Crystal, Symmetry, Theory, ⟨ε_2^inter⟩ (800–2500 nm)
orthorhombic Au3GeSe2, Imm2, ML-r²SCAN, 14.8